Machine-learned estimates follow: all values approximate what the named method would give, and none is a calculation or measurement. Some random noise has been added.

The ML-HSE06 complex binding energy (sum of the two neutral formation energies minus that of the neutral pair) for one Cl atom in place of a host P atom and the Cr_i defect side by side in zinc-blende GaP is 0.64 eV.
As for a defect pair in Y2O3 (Ia-3) with Au at an interstitial site next to a single Hf interstitial, the pair stabilization energy (energy saved by combining two neutral defects into a neutral complex) with ML-HSE06 comes out at 3.16 eV.
The ML-HSE06 number for the association energy (energy released on pairing, with all species neutral) of the nearest-neighbour configuration of a single S interstitial and the Ti-on-Mo substitution in bulk 2H-MoS2 is 0.37 eV.
With the ML-HSE06 functional, the defect-pair binding energy for BAs (F-43m) containing a single B interstitial and an interstitial Ag atom as nearest neighbours (remark: all defects neutral) works out to about 1.83 eV.
This section concerns an empty O lattice site and one Fe atom in place of a host Hf atom on neighbouring sites in HfO2 (Pca21), whose binding energy (separated minus paired, all defects neutral) in ML-HSE06 is 4.37 eV.
In ML-HSE06, the binding energy (neutral pair relative to its separate neutral parts, positive if bound) associated with InGaAs2 with N at a site normally held by As sitting right next to C on the As sublattice is -0.14 eV.
Result for the 1NN complex of one Ag atom in place of a host Ga atom with a vacancy left by a missing In atom in In0.5Ga0.5As, with In and Ga in alternate (001) planes (the real alloy is mostly random), ML-HSE06 level, defect binding energy (pair and separate parts all uncharged, positive means bound): about 0.5 eV.
Checked the ML-HSE06 pair binding strength (energy by which the neutral pair lies below its separate neutral constituents) for interstitial Ti adjacent to a single Hf interstitial in ZnO (P63mc) and got -0.4 eV.
Using ML-HSE06, we find that the neutral-state binding energy for the 1NN complex of an interstitial F atom with the S_i defect in ZnO (P63mc) is 1.1 eV.
For reference, the ML-HSE06 binding energy for the Si_S substitutional defect immediately neighbouring the H interstitial in MoS2 (P63/mmc) (remark: all defects neutral) is 2.2 eV.
The table lists the ML-HSE06 binding energy (cost of moving the two defects far apart, all species neutral) for a vacancy left by a missing O atom next to As on the O sublattice in bixbyite In2O3 as 2.2 eV.
At the ML-HSE06 level, the neutral-state binding energy for P on the W sublattice as a nearest neighbour of one Zn atom adsorbed on the sheet in monolayer WS2 is 3.80 eV.
We report the ML-HSE06 neutral binding energy (referenced to the two isolated neutral defects, positive if pairing is favoured) for a single Cl interstitial paired with one Bi atom in place of a host S atom at nearest-neighbour distance in bulk 2H-WS2 as 0.29 eV.
